Estimated by a model fitted to DFT

With ML-estimated r2SCAN+rVV10, we obtain for a hexagonal Tm(10-10)/cubic HoHg(110) stack an ideal work of separation of 2.3 J/m2.

With ML-estimated r2SCAN+rVV10, we obtain for an orthorhombic V3B4(110)/hexagonal VB2(10-12) stack an ideal work of separation of 4.5 J/m2.

With ML-estimated r2SCAN+rVV10, we obtain for F-43m GaAs(100) on I4/mmm Ba2ZnN2(001) an ideal work of separation of 1.5 J/m2.

Calculations on a cubic NbO(110)/orthorhombic PtGe2(101) stack with ML-estimated r2SCAN+rVV10 yield an ideal work of separation of 1.9 J/m2.